Properties predicted by machine learning for possibly hypothetical materials (not first-principles results).

ML-r2SCAN with HSE06's shift run on glassy Lu0.61Hf0.24Mg0.15O1.545 (remark: a learned potential made the glass; this method failed a lab check) finished: estimated Tauc gap = 5.3 eV
ML-r2SCAN meta-GGA run on ZnTe(001)–Rh2Si interface finished: interface energy = 1.2 J/m²
ML-r2SCAN meta-GGA run on cubic Co1 Lu2 O4 (Fd-3m) finished: electron effective mass = 1.4 m_e
ML-r2SCANh run on orthorhombic Ca3 Cl5 H15 Zn7 (Immm) finished: estimated band gap = 4.1 eV
ML-r2SCAN with HSE06 band edges run on monoclinic Bi2 O13 P4 (C2/c), substitutional lanthanum on the bismuth site (La_{Bi}), in the growth that favours it most (remark: further charges may be stable) finished: formation energy with Fermi level in mid gap = 0.1 eV
ML-r2SCAN meta-GGA run on triclinic As3 Ge12 Li16 Ta1 (P1) finished: electronic permittivity = 14
ML-r2SCAN+U and HSE06 run on trigonal Ba6 Ca4 O25 V6 (P-3) finished: static dielectric constant = 14
ML-r2SCAN+rVV10 with HSE06 band edges run on interface between Os(0001) and Ta2O5(111) finished: electron barrier = 1.4 eV
ML-r2SCAN+rVV10 with HSE06 band edges run on interface between CuPd(110) and Li2SiO3(100) finished: electron barrier = 3.7 eV
ML-r2SCAN+rVV10 with HSE06 band edges run on interface between CoAl(110) and Y2O3(110) finished: electron barrier = 2.3 eV
ML-r2SCAN+rVV10 run on 1L GeS in contact with Ag(110) finished: unrelaxed work of separation = 0.9 J/m²
ML-r2SCAN+rVV10 run on monoclinic La4 N2 O2 Se1 (C2/m) finished: hole mass = 1.5 m_e
ML-r2SCAN with hybrid band edges run on GaN/a-Nb0.7Ti0.3O2.35 interface (remark: a learned potential made the glass; this method failed a lab check) finished: electron barrier = 0.7 eV
ML-r2SCAN+rVV10 run on glassy Hf0.78Al0.18Zr0.04O1.91 (remark: a learned potential made the glass) finished: Young's modulus = 153 GPa
ML-r2SCAN+rVV10 with HSE06 band edges run on interface between TiN(001) and MgTiO3(10−14) finished: electron barrier = 0.7 eV
ML-r2SCAN+rVV10 run on amorphous Ga14Se86 (remark: a learned potential made the glass) finished: density = 4.4 g/cm³